Predictions of a model fitted to DFT for real and hypothetical materials (not simulated directly)

ML-r2SCAN run on tetragonal Mn1 Pd3 Si4 Sr2 (P-4m2, No. 115) finished: Debye temp. = 350 K
ML-r2SCAN run on cubic O6 Pt1 Ru1 Sr2 (Fm-3m, No. 225) finished: DOS(E_F) = 0.252 per eV per atom
ML-r2SCAN+rVV10 run on Mg7Zn8HgCl32 (R32), at 300 K finished: median τ of heat-carrying phonons = 8.8 ps
ML-r2SCAN run on Ba7SrCo2 (Ccce) finished: energy gain of the FM state over the most stable alternative spin configuration = -15 meV per magnetic atom
ML-r2SCAN+rVV10 run on SrAl2As2 (R-3m) finished: minimum lattice thermal conductivity κ_min = 0.788 W m⁻¹ K⁻¹
ML-r2SCAN+rVV10 shifted to the HSE06 gap run on rhombohedral C7H11Cl3O (R-3, No. 148) finished: birefringence at a wavelength of 589 nm = 0.050
ML-r2SCAN run on tetragonal Al1 P4 Pt4 (I4/mmm, No. 139) finished: ε″ (interband, 5 eV) = 9.8
ML-r2SCAN run on monoclinic Al1 Ge1 H1 O5 Zn1 (P2_1/c, No. 14) finished: electron effective mass m_n* (density of states) = 0.36 m_0